Estimates, from a fitted model

ML-estimated compression modulus [GPa]:
Hf10Ba11O31: 166
Cr2AgTe2: 45.4
Rb0.2Cs0.8F: 25.9
SrFe4O12: 60
Ti0.07Mg0.93N: 120
ZnLiF3 (Pm-3m): 81
RuNa2KNO6: 37.4
SrGa2Ni: 59
CsHoSe2: 39.5
Ir0.4Ru0.6 (P63/mmc): 323
Ta0.3W0.7B: 342
MnTa: 204
SrKF3: 43.7
CaZrH6: 60
CsLi2WNO6: 36.5
CoLi2C2O6: 68
Cu3SbSe2Te2: 59
Pb4SrSe5: 51
GdCo3Al0.12B3.88O12: 187
EuGa0.75Al0.25O3: 166
Be4Ge2O9Na2: 85
Fe2La: 76
CdSe0.25S2.75: 36.3
CrCdIn2O6: 177